# Machine-learning estimates for real and hypothetical materials

Task: estimate the ML-r2SCAN+rVV10 result for SnNb2S4 (R-3m).
Answer: modulus of rigidity 29.9 GPa

Task: estimate the ML-HSE06 result for Li2LaPuO6 (R-3).
Answer: predicted band gap 3.29 eV

Task: estimate the ML-r2SCAN result for the (102) surface plane of Ag2MgSnSe4 (I-4).
Answer: surface energy γ 0.43 J m⁻²

Task: estimate the ML-r2SCAN result for PrPdIn5 (P4/mmm).
Answer: room-temperature resistivity 15.4 uOhm cm

Q: What does ML-r2SCAN give for a-La0.52Hf0.4Y0.08Ox (remark: a learned potential made the glass)?
A: The static dielectric constant ε0 is 22.5.

Task: estimate the ML-r2SCAN result for BaMnAlTe3 (P-1).
Answer: electronic contribution to the dielectric constant from r2SCAN 7.49

Task: estimate the ML-r2SCAN result for Cs2NaAlF6 (Fm-3m) (remark: without LO-TO splitting).
Answer: ω_max(Γ) 554 1/cm

Q: What does ML-r2SCAN give for Co6ZnAg5 (Cmmm)?
A: The formation energy is 0.22 eV/atom.